These calculated values have been blurred a little, so none is exact.

Q: What is the approximate r2SCAN transition level (3−/4−) above Ev for a defect pair of a vacant Al site and a C dopant on a N site in AlN (remark: C_N–v_Al(-4) may not be converged; C_N–v_Al can rearrange into a lower defect)? A: 4.06 eV.
With exchange and correlation described by approximate r2SCAN+rVV10 with HSE06 band edges, the CBO (film − the substrate) for tetragonal AgTaF₆(110)/orthorhombic Ag₂SiO₃(001) is about 1.76 eV.
Property: double donor level (2+/+) above Ev; system: Al vacancy in rhombohedral LaAlO3 (R-3c) (remark: the host may rearrange around v_Al(+2); the host may rearrange around v_Al(+1); a lower state of v_Al(+2) may be missing); approximate HSE06 value: about 0.82 eV.
If approximate r2SCAN is used for the Ge/Si₀.₂₅Ge₀.₇₅(001) heterojunction with an interfacial Ge or Si atom replaced by Bi (1.59×10¹⁴ cm⁻²) (remark: the alloy is an ordered stand-in), the resulting E(impurity at interface) − E(impurity in bulk Ge) is -0.01 eV.
The approximate HSE06 data give the Em (3D) for migration of the K interstitial in Ge (1+ charge state) as about 1.00 eV.
Evaluating the max. ETS over solute jumps for diffusion of Ti-site Al via Ti vacancies in hcp Ti (No. 194) with approximate r2SCAN gives about 0.76 eV.
Based on approximate r2SCAN (VASP, relaxed, spin orbit: False), the ΔE_seg (bulk reference) for silicon contacted by amorphous Ti₀.₅₀Si₀.₅₀ (sample 10) with In in place of Si at site 4 of plane 2 (4 neighboring Si atoms) is estimated at -0.96 eV.
For a system consisting of vanadium migration by the interstitial mechanism in GeO2 (P42/mnm, rutile, charge +2, unpaired electrons: 3), the approximate r2SCAN [0 0 1] migration barrier is about 1.24 eV.
With the approximate HSE06 functional, the transition level (6+/4+) above Ev for a defect pair of a Zn dopant on a Ga site and a N dopant on an O site in monoclinic Ga₂O₃ (remark: N_O–Zn_Ga(+6) is lower with its parts further apart; N_O–Zn_Ga(+6) may not be converged; the host may rearrange around N_O–Zn_Ga(+4)) works out to about 0.60 eV.
